Estimates, from a fitted model

# ML-estimated volume per atom [Å³ per atom]
TlCuPO3 = 15.3
Ru0.94Hf0.06O2 = 10.5
C7H8BBrS3 = 12.8
Mn4Cu5Te3O18 = 11.1
CaCoNHO5 (#19) = 10.6
Rb2Ga2Sb3 = 34
K3Li3Co2F12 = 13.2
H6C5IClO3 = 12.7
dolomite-type BaB2SnO6 = 12.7
Be2P2H12O11 (#2) = 9.4
Ba2Y2CuSnO8 = 14.4
CaV9Ga6O24 = 10.2
MgAs2H2F14 = 12.4
Li2CoSnSe4 = 24
GeHg0.02Ni0.98S = 15.2
SnP2H16C6F2 = 10.7
Rb2Bi4S2O13 = 16.1
H3C2Se2P2 = 17.7
MnGeSe3 = 24
Li3NdGe3H2O10 = 11.4
Sr3SbAs = 34
Na5Li6(BO2)11 = 9.8
Bi1.37Sb0.55Ni0.5Pt0.5 = 23
Rb3InAs2 (C2/c) = 37